Estimated by a model fitted to DFT

Formula, Space group, Case, Theory, Result
LiTaO3, -, "As_int in the +5 charge state, rhombohedral", ML-estimated r2SCAN, migration barrier 3.13 eV
Si2N2O, Cmc21, "Mn migration by the interstitial mechanism, orthorhombic, charge +1", ML-HSE06, migration barrier 0.33 eV
3C-SiC, -, interstitial P in charge state -1, ML-estimated r2SCAN, migration energy 1.57 eV
zinc-blende GaP, -, "interstitial Mo atoms, q = +4", estimated r2SCAN, diffusion barrier 1.99 eV